## indium-germanium-arsenic-sulfur glass (11 at.% In, 33 at.% Ge, 26 at.% As and 30 at.% S)
ML-r2SCAN+rVV10 results
remark: a learned potential made the glass
formation energy: -0.1 eV/atom

## phosphorus-carbon-nitrogen glass (35 at.% P, 57 at.% C and 8 at.% N, density 2.613 g/cm³)
ML-r2SCAN+rVV10 results
remark: a learned potential made the glass
formation energy: 0.3 eV/atom

## amorphous Mg49Al38Hf13 oxynitride with 40% N
ML-r2SCAN+rVV10 results
remark: a learned potential made the glass
formation energy: -2.3 eV/atom

## amorphous As14In13Se73
ML-r2SCAN+rVV10 results
remark: a learned potential made the glass
formation energy: -0.2 eV/atom

## amorphous Si84C9H7 at 2.175 g/cm³
ML-r2SCAN+rVV10 results
remark: a learned potential made the glass
formation energy: 0.3 eV/atom

## K<sub>12.6</sub>La<sub>12.6</sub>Y<sub>9.5</sub>Si<sub>8.7</sub>O<sub>56.7</sub> glass
ML-r2SCAN+rVV10 results
remark: a learned potential made the glass
formation energy: -3.3 eV/atom

## Ga<sub>22.8</sub>Ta<sub>12.3</sub>O<sub>64.9</sub> glass
ML-r2SCAN+rVV10 results
remark: a learned potential made the glass
formation energy: -2.4 eV/atom

## amorphous Ti47Cu32B21
ML-r2SCAN meta-GGA results
remark: a learned potential made the glass
formation energy: -0.2 eV/atom

## iron-tantalum-zirconium-phosphorus glass (54 at.% Fe, 20 at.% Ta, 13 at.% Zr and 13 at.% P)
ML-r2SCAN meta-GGA results
remark: a learned potential made the glass
formation energy: -0.1 eV/atom

## tin-antimony-selenium glass (10 at.% Sn, 13 at.% Sb and 77 at.% Se)
ML-r2SCAN+rVV10 results
remark: a learned potential made the glass
formation energy: -0.1 eV/atom

## germanium-tellurium-sulfur glass (9 at.% Ge, 10 at.% Te and 81 at.% S)
ML-r2SCAN+rVV10 results
remark: a learned potential made the glass
formation energy: 0.0 eV/atom

## amorphous W0.79Si0.21O2.79
ML-r2SCAN+rVV10 results
remark: a learned potential made the glass
formation energy: -2.3 eV/atom

## amorphous La66Co19Ta15 oxide
ML-r2SCAN+rVV10 results
remark: a learned potential made the glass
formation energy: -3.4 eV/atom

## amorphous Fe41W22B27Zr10
ML-r2SCAN meta-GGA results
remark: a learned potential made the glass
formation energy: 0.0 eV/atom

## amorphous Mg76La24 oxide
ML-r2SCAN+rVV10 results
remark: a learned potential made the glass
formation energy: -3.1 eV/atom

## Ba<sub>43.9</sub>Al<sub>4.9</sub>O<sub>51.2</sub> glass
ML-r2SCAN+rVV10 results
remark: a learned potential made the glass
formation energy: -2.9 eV/atom

## Al<sub>26.8</sub>Ba<sub>16.5</sub>O<sub>56.7</sub> glass
ML-r2SCAN+rVV10 results
remark: a learned potential made the glass
formation energy: -3.2 eV/atom

## Si<sub>24</sub>Zr<sub>6</sub>Ti<sub>3.3</sub>O<sub>66.7</sub> glass
ML-r2SCAN+rVV10 results
remark: a learned potential made the glass
formation energy: -3.1 eV/atom

## tin-germanium-antimony-tellurium glass (14 at.% Sn, 8 at.% Ge, 7 at.% Sb and 71 at.% Te)
ML-r2SCAN+rVV10 results
remark: a learned potential made the glass
formation energy: 0.0 eV/atom

## tin-germanium-arsenic-sulfur glass (10 at.% Sn, 4 at.% Ge, 10 at.% As and 76 at.% S)
ML-r2SCAN+rVV10 results
remark: a learned potential made the glass
formation energy: -0.1 eV/atom

## In<sub>27.3</sub>Si<sub>6.1</sub>Sn<sub>4.5</sub>O<sub>62.1</sub> glass
ML-r2SCAN+rVV10 results
remark: a learned potential made the glass
formation energy: -2.0 eV/atom

## zirconium-boron-nitrogen-hydrogen glass (28 at.% Zr, 39 at.% B, 10 at.% N and 23 at.% H, density 3.254 g/cm³)
ML-r2SCAN+rVV10 results
remark: a learned potential made the glass
formation energy: -0.2 eV/atom

## Nb<sub>13.2</sub>Ti<sub>8.8</sub>Ge<sub>7.5</sub>Al<sub>1.9</sub>O<sub>68.6</sub> glass
ML-r2SCAN+rVV10 results
remark: a learned potential made the glass
formation energy: -2.7 eV/atom

## amorphous Y95Ge5 oxide
ML-r2SCAN+rVV10 results
remark: a learned potential made the glass
formation energy: -3.7 eV/atom

## Si<sub>20.7</sub>Te<sub>12.7</sub>O<sub>66.7</sub> glass
ML-r2SCAN+rVV10 results
remark: a learned potential made the glass
formation energy: -2.2 eV/atom

## zirconium-lanthanum-tellurium-selenium glass (27 at.% Zr, 8 at.% La, 50 at.% Te and 15 at.% Se)
ML-r2SCAN+rVV10 results
remark: a learned potential made the glass
formation energy: -0.9 eV/atom

## germanium-phosphorus-tellurium-sulfur glass (21 at.% Ge, 22 at.% P, 52 at.% Te and 5 at.% S)
ML-r2SCAN+rVV10 results
remark: a learned potential made the glass
formation energy: 0.1 eV/atom

## Zr<sub>17.9</sub>Y<sub>11.5</sub>La<sub>3.6</sub>Ti<sub>2.9</sub>O<sub>64.2</sub> glass
ML-r2SCAN+rVV10 results
remark: a learned potential made the glass
formation energy: -3.7 eV/atom

## amorphous Fe48Ta52
ML-r2SCAN meta-GGA results
remark: a learned potential made the glass
formation energy: 0.2 eV/atom

## Si<sub>16.2</sub>Al<sub>7.4</sub>Y<sub>7.4</sub>La<sub>5.9</sub>O<sub>63.2</sub> glass
ML-r2SCAN+rVV10 results
remark: a learned potential made the glass
formation energy: -3.4 eV/atom

## B<sub>36.9</sub>Zn<sub>5.5</sub>O<sub>51.3</sub>N<sub>6.3</sub> glass
ML-r2SCAN+rVV10 results
remark: a learned potential made the glass
formation energy: -2.2 eV/atom

## Zr<sub>16.8</sub>Y<sub>9.8</sub>Hf<sub>8.4</sub>O<sub>65</sub> glass
ML-r2SCAN+rVV10 results
remark: a learned potential made the glass
formation energy: -3.7 eV/atom